Estimates for ideal, clean interfaces

ML-predicted r2SCAN+rVV10 predicts that K(110) bonded to NaF(001) (remark: this method failed a lab check: a work of adhesion's change between two substrates) has a work of separation of 0.21 J/m².
ML-predicted r2SCAN+rVV10 gives FeNi(101) on a SrAu2O4(110) substrate (remark: this method failed a lab check: work of separation) a work of separation of 3.93 J/m².
ML-predicted r2SCAN+rVV10 predicts that YB6(111) on a TaN(10-10) (P-62m) substrate has a work of separation of 3.62 J/m².
ML-predicted r2SCAN+rVV10 predicts that Mo2B(101) on a Sr(10-10) substrate has a work of separation of 2.18 J/m².